Machine-learning estimates, not calculations

Calculations on Ge on Si's site next to a vacancy of Si in diamond cubic Si (Fd-3m) with ML-HSE06 yield a pairing energy (neutral pair from neutral constituents, positive means attraction) of 0.43 eV.

With ML-HSE06, we obtain for Ge on Hf's site next to a vacancy of Zr in HfZrO4 (Pc) (an ordered alloy) a pairing energy ((Ge_Hf–Va_Zr)^{6-} formed from Ge_Hf^{2-} + Va_Zr^{4-}, positive means attraction) of -0.7 eV.

Calculations on interstitial hydrogen adjacent to titanium incorporated on the aluminum sublattice in theta-alumina (C2/m) with surrogate HSE06 yield a pairing energy ((Ti_Al–H_i)^{1-} formed from Ti_Al^{0} + H_i^{1-}, positive means attraction) of 0.61 eV.

With ML-HSE06, we obtain for phosphorus incorporated on the oxygen sublattice adjacent to phosphorus incorporated on the oxygen sublattice in zincite (zinc oxide) a pairing energy ((P_O–P_O)^{4+} formed from P_O^{1+} + P_O^{3+}, positive means attraction) of 1.67 eV.

Calculations on interstitial hydrogen adjacent to lithium incorporated on the gallium sublattice in cubic gallium arsenide with ML-predicted HSE06 yield a pairing energy ((Li_Ga–H_i)^{0} formed from Li_Ga^{1-} + H_i^{1+}, positive means attraction) of 1.1 eV.

With surrogate HSE06, we obtain for scandium incorporated on the gallium sublattice adjacent to nickel incorporated on the gallium sublattice in wurtzite gallium nitride (P63mc) a pairing energy (neutral pair from neutral constituents, positive means attraction) of 0.05 eV.

Calculations on Cu on In's site next to Li on In's site in zinc-blende InP (F-43m) with ML-predicted HSE06 yield a pairing energy ((Cu_In–Li_In)^{0} formed from Cu_In^{0} + Li_In^{0}, positive means attraction) of 0.77 eV.

Calculations on sulfur incorporated on the oxygen sublattice adjacent to potassium incorporated on the hafnium sublattice in orthorhombic HfO2 (hafnium oxide) (Pca21) with estimated HSE06 yield a pairing energy ((K_Hf–S_O)^{3-} formed from K_Hf^{3-} + S_O^{0}, positive means attraction) of 0.6 eV.

With ML-HSE06, we obtain for Si on O's site next to interstitial K in β-Ga2O3 (C2/m) a pairing energy ((Si_O–K_i)^{3+} formed from Si_O^{2+} + K_i^{1+}, positive means attraction) of -0.43 eV.

With ML-HSE06, we obtain for sulfur incorporated on the oxygen sublattice adjacent to niobium incorporated on the silicon sublattice in α-quartz silica a pairing energy (neutral pair from neutral constituents, positive means attraction) of 0.65 eV.

With ML-estimated HSE06, we obtain for titanium incorporated on the zinc sublattice adjacent to hafnium incorporated on the gallium sublattice in monoclinic InGaZnO4 (IGZO) (P2/m) (ordered mixed crystal) a pairing energy (neutral pair from neutral constituents, positive means attraction) of -0.44 eV.

With estimated HSE06, we obtain for Ge on C's site next to interstitial O in C (Fd-3m) a pairing energy ((Ge_C–O_i)^{1+} formed from Ge_C^{0} + O_i^{0} + h⁺, positive means attraction) of 0.27 eV.

With ML-estimated HSE06, we obtain for Be on Ga's site next to Li on Ga's site in zinc-blende GaSb (F-43m) a pairing energy (Fermi level in the middle of the gap, positive means attraction) of -0.46 eV.

With ML-HSE06, we obtain for phosphorus incorporated on the carbon sublattice adjacent to gallium incorporated on the carbon sublattice in 4H-silicon carbide a pairing energy (neutral pair from neutral constituents, positive means attraction) of 2.32 eV.

With surrogate HSE06, we obtain for interstitial potassium adjacent to palladium incorporated on the silicon sublattice in zinc-blende Si0.5Ge0.5 (ordered mixed crystal) a pairing energy (Fermi level at the conduction band minimum, positive means attraction) of 0.81 eV.

With ML-HSE06, we obtain for Si on Ge's site next to Te on O's site in alpha-quartz GeO2 (P3121) a pairing energy (neutral pair from neutral constituents, positive means attraction) of -0.07 eV.